Estimates, from a fitted model

For each compound: ML-estimated Young's modulus [GPa]; ML-estimated Debye temperature θ_D [K]; ML-estimated formation enthalpy [eV/atom]
LiMgGaN2: 214, 662, -0.83
Y2MgGe2 (yttrium magnesium germanide): 138, 376, -0.85
Ti0.8W0.2C (titanium tungsten carbide): 502, 795, -0.84
Co2Fe0.83Cr0.17Si (cobalt iron chromium silicide): 242, 493, -0.39
intermetallic AuFe2 (Fd-3m): 138, 270, 0.09
Sb0.7Ta0.3O0.98: 97, 283, -1.77
V0.29Cu0.71: 156, 367, 0.07
C0.54Fe0.3Ga0.112Al0.048 (R-3m): 205, 539, 0.16
Pr2Zr2S7 (praseodymium zirconium sulfide): 95, 309, -2.11
Fe2Si4Mo (Immm): 323, 659, -0.38
Nb5SiO2: 290, 437, -1.34
Ta0.45V0.55C (tantalum vanadium carbide): 495, 707, -0.64
Nd3Nb3Cd2O14: 158, 406, -3.00
Dy2Ga3Mo4C3 (dysprosium gallium molybdenum carbide): 214, 389, -0.42
intermetallic Ti0.9In0.1: 130, 372, -0.10
Zr3Nb2Si3N2: 310, 503, -1.24
HfNbP (hafnium niobium phosphide) (Im-3m): 274, 378, -1.12
Ba8Cu3.2GaGe41.8 (barium copper gallium germanide) (Pm-3n): 73, 257, -0.29
Sr2SnRuO6 (strontium tin ruthenium oxide): 159, 424, -2.33
Te3B4: 100, 314, -0.01
I0.23Zr0.77: 103, 231, -0.55
intermetallic LaGa0.22Ni4.78: 160, 366, -0.27
intermetallic Fe0.17Pt0.83: 232, 259, -0.14
Y5Al12Fe4Co5Si6: 210, 511, -0.60